## BaCa2As2 (P-3m1)
ML-r2SCAN+rVV10 and r2SCAN results
total intensity of the IR-active modes: 1305 km/mol

## PrSBr (P4/nmm), at 300 K
ML-r2SCAN results
median group velocity v_g of the heat carriers: 2.03 km/s